{"formula": "As₂Se₃Y₄", "sg": "P6₃/mmc", "case": "(101̄3) face, from the bulk band edges", "xc": "ML-DFT-HSE06", "IP [eV]": 4.70}
{"formula": "Cu₃O₅Zr", "sg": "C2", "xc": "ML-DFT-r2SCAN", "ΔH_f [eV/atom]": -1.62}